Surrogate-model predictions (not calculations):

Formula & Space group & Theory & Remark & Highest zone-center phonon frequency [cm-1] \\
\hline
BaIrPt15Pu3Sn4 & Pmma, no. 51 & ML-r2SCAN & without LO-TO splitting & 213 \\
CsLiFeS2 & Cmme & ML-r2SCAN & without LO-TO splitting & 394 \\
KLaSTe & R3m, no. 160 & ML-r2SCAN+rVV10 & without LO-TO splitting & 211 \\
NaLiTiO3 & C2/c & ML-r2SCANh & without LO-TO splitting & 812 \\